# Machine-learning estimates for materials that may not exist (not first-principles results)

Crystal  Symmetry  Method  Resistivity at 300 K [μΩ cm]
Ba₁₃Nb₃Ge₄As₂P₃  Pmm2  ML-r2SCAN meta-GGA  192
ScTiIn₂  P4/mmm  ML-r2SCAN meta-GGA  25.7
Mo₂SiC  P6₃/mmc  ML-r2SCAN meta-GGA  39.3
Pt₅AgAs  P4/mmm  ML-PBEsol + spin-orbit coupling  20.4
Zr₂AlNi  Amm2  ML-r2SCAN meta-GGA  68
Ta₅LaS  I4mm  ML-GGA-PBEsol  42.9
Ir₃Cu₂  R3̄m  ML-r2SCAN meta-GGA  9.3
La₆CSe₅  Pmmm  ML-r2SCAN meta-GGA  40.5